The following values are all machine-learning estimates of the named functional's results, rather than calculations or measurements. Some random noise has been added.

The interface segregation energy (referenced to the dopant inside the semiconductor, negative if the best interface site attracts it) obtained with surrogate DFT (r2SCAN) for the Ni3Ge/Ge(001) interface with the Nb interstitial (remark: an idealized interface) is -2.8 eV.
Within the surrogate hybrid DFT (HSE06) approximation, the trapping energy (energy released when the neutral cluster binds one more neutral interstitial) for a single B interstitial trapped by a vacancy with three Sb on neighbouring lattice sites in diamond-cubic Ge (Fd-3m) takes the value 3.8 eV.
The binding energy (positive if they attract) (between neutral defects) for P at the O position adjacent to S at the O position (P_{O}–S_{O}) in sinoite (disilicon dinitride oxide), according to surrogate hybrid DFT (HSE06), is -0.3 eV.
Q: What is the surrogate DFT (r2SCAN) relaxed work of separation (cost per unit area of detaching the film, with the impurity on the more favourable face) for an interface holding a sheet density of 9.5e14 H atoms per cm² between Pt(111) and Li2O(111) (remark: not checked against measurements)? A: 0.9 J/m².
The table lists the surrogate DFT (r2SCAN) best-site segregation energy for the Hf interstitial in the interfacial region of Nb5Si3/Ge(111) (remark: an idealized interface) as about -2.5 eV.
If you need the pair dissociation energy (energy needed to split the neutral pair into isolated neutral defects) for single-layer WSe2 with an added Ru atom on top of the layer sitting right next to O substituting for Se, surrogate hybrid DFT (HSE06) gives about 0.5 eV.
The surrogate DFT (r2SCAN) prediction for the relaxed interfacial work of separation of the interface between Ce(001) and TaSi2(10-11) containing Cl at 4.5 atoms per nm² (remark: not checked against measurements) is about 1.95 J/m².
If surrogate DFT (r2SCAN) is used for the C_i defect at the boundary between Si(001) and a film of Ni4B3 (remark: an idealized interface), the resulting segregation energy (energy change on moving the dopant from inside the semiconductor to its most stable interface site) is -1.9 eV.
This section concerns a tin–molybdenum defect pair (SnSi–MoSi) in diamond cubic elemental silicon (Fd3̄m, cubic), whose binding energy (positive if they attract) (between neutral defects) in surrogate hybrid DFT (HSE06) is 0.44 eV.
[surrogate hybrid DFT (HSE06)] The association energy (positive = bound) for neutral pair from neutral constituents for the Na_Si–W_Ge pair in zinc-blende Si0.5Ge0.5 (F-43m, no. 216, ordered alloy structure) is about 1.9 eV.
If you need the segregation energy for an interface between NbNi3 and Si(111) containing a substitutional Se atom (remark: an idealized interface), surrogate DFT (r2SCAN) gives about -1.32 eV.
The segregation energy obtained with surrogate DFT (r2SCAN) for one Mo atom in an interstitial position at the interface of Si(110) with an overlayer of FeCo2Si (remark: an idealized interface) is -2.4 eV.
Property: work of adhesion (energy per area to part the interface into relaxed surfaces, leaving the impurity where the energy is lower); system: an interface holding 5.7 atoms of N per square nanometre between Ir(001) and ZrO2-terminated BaZrO3(001) (remark: not checked against measurements); surrogate DFT (r2SCAN) value: 0.45 J/m².
We report the surrogate hybrid DFT (HSE06) interstitial-to-cluster binding energy for the Mo interstitial added to a complex of one vacancy and one N on adjoining lattice sites in diamond cubic Si (remark: all defects neutral) as about 2.8 eV.
Estimated solute segregation energy (energy with the dopant at its preferred interface site less that with it in the semiconductor) for S at an interstitial site placed at the Sr-on-Ge(111) interface (remark: an idealized interface) (surrogate DFT (r2SCAN)): -3.18 eV.
